Estimates, from a fitted model

For each compound: ML-estimated temperature of fusion [K]; ML-estimated highest phonon frequency [cm⁻¹]; ML-estimated θ_D [kelvin]; ML-estimated bulk modulus [gigapascals]
Rb₃TlRe₂Br₆Cl₈: 580 352 120 12.0
NaZrSeN: 1700 503 370 77
KPt: 1100 243 160 32.9
AlCu₃: 1300 301 330 131
SiHgO3: 1100 1014 300 78
In₂Pd: 1100 159 220 92
Na₀.₇₃Cs₀.₂₇Cl: 940 195 240 21.4
CrF₆K₃: 1200 541 340 39.3
VN₂ [P6₂22]: 1800 847 830 272
Fe3Bi2Te2: 960 233 160 38.9
manganese(I) bromide (MnBr): 1000 216 180 23.1
NiPtP: 1300 391 240 204
YNi4Cd: 1500 291 340 136
Cs1.8Rb1.2LaI6: 890 138 95 9.6
TiCu₂ [Fd3̄m]: 1300 283 370 136
Cs₃PrBr₆: 1000 166 110 13.2
Li₆Ca₃B₁₀N₁₄: 1500 1768 650 85
BrCl: 220 414 130 7.5
CoH2: 870 1327 610 145
Al₃As: 970 373 380 66
CsTa₁₅: 2700 197 220 147
MgAl₂Se₄: 1400 432 270 44.3
K₅LaTiF₁₂: 930 571 310 33.3
Hf₃Se₇Cl₄₀: 440 425 150 10.4